{"compound": "Li2Ag", "space_group": "Fmmm", "method": "ML-r²SCAN", "B0 [GPa]": 31.1}
{"compound": "trigonal InZr₃As₂P₂", "space_group": "P3m1", "method": "ML-r²SCAN", "B0 [GPa]": 99}
{"compound": "monoclinic LiTlBa₂Mg₄W₂O₈(PO₄)₄", "space_group": "C2/m", "method": "ML-r²SCAN+rVV10", "B0 [GPa]": 84}
{"compound": "monoclinic ThHf₆TiO₁₆", "space_group": "P2₁", "method": "ML-r²SCAN", "B0 [GPa]": 190}
{"compound": "tetragonal MgTi₂Al₂", "space_group": "I4/mmm", "method": "ML-r²SCAN+rVV10", "B0 [GPa]": 87}
{"compound": "tetragonal Mg₂TeCl₂", "space_group": "I4̄m2", "method": "ML-r²SCAN+rVV10", "B0 [GPa]": 25.1}
{"compound": "orthorhombic B₂CS", "space_group": "Pmc2₁", "method": "ML-r²SCAN", "B0 [GPa]": 211}
{"compound": "rhombohedral CaLa₂S₄", "space_group": "R3̄m", "method": "ML-r²SCAN+rVV10", "B0 [GPa]": 59}